Y3Pd2Te (Immm) was studied in ML-DFT-r2SCAN, where its room-temperature resistivity equals 61 uOhm cm. Ca6La3V10S27 (P4/mmm) was studied in ML-DFT-r2SCAN, where its room-temperature resistivity equals 184 uOhm cm. Within ML-DFT-r2SCAN, SmGdZn5Rh2 (Fd-3m) is found to have a room-temperature resistivity of 53 uOhm cm. Within ML-DFT-PBEsol, CoRhSb2 (Pnnm) is found to have a room-temperature resistivity of 25.2 uOhm cm. Within ML-DFT-r2SCAN, SnTa3Bi4 (Pm-3m) is found to have a room-temperature resistivity of 42.4 uOhm cm. Hf2SnC (Amm2) was studied in ML-DFT-r2SCAN, where its room-temperature resistivity equals 21.6 uOhm cm. ZnCr2CuSe5 (Pm-3m) was studied in ML-DFT-PBEsol, where its room-temperature resistivity equals 77 uOhm cm. MgGeP (R-3m) was studied in ML-DFT-r2SCAN, where its room-temperature resistivity equals 78 uOhm cm. Hf3Ga4C6 (R-3m) was studied in ML-DFT-r2SCAN, where its room-temperature resistivity equals 34.0 uOhm cm. MgPt5Sb (P4/mmm) was studied in ML-PBEsol + spin-orbit coupling, where its room-temperature resistivity equals 18.5 uOhm cm. EuCd11 (I4_1/amd) was studied in ML-DFT-r2SCAN, where its room-temperature resistivity equals 25.3 uOhm cm. ordered HfGe1.5Si0.5 (Pmma) was studied in ML-DFT-r2SCAN, where its room-temperature resistivity equals 21.4 uOhm cm. Mn2Co2NiSb2 (Pmn2_1) was studied in ML-DFT-PBEsol, where its room-temperature resistivity equals 28.4 uOhm cm. Within ML-DFT-r2SCAN, Dy5Cd2Sn9 (Immm) is found to have a room-temperature resistivity of 39.7 uOhm cm. Within ML-DFT-r2SCAN, Bi5Ge2 (P-1) is found to have a room-temperature resistivity of 77 uOhm cm. Pt2SnGe (P-6m2) was studied in ML-DFT-r2SCAN, where its room-temperature resistivity equals 12.0 uOhm cm.